Estimated by a model fitted to DFT

| Crystal | Case | Theory | Energy barrier for diffusion (excluding formation) [eV] |
|---|---|---|---|
| WSe2 | Ti in interstitial configuration, q = +2, bulk 2H | ML-predicted r2SCAN | 1.49 |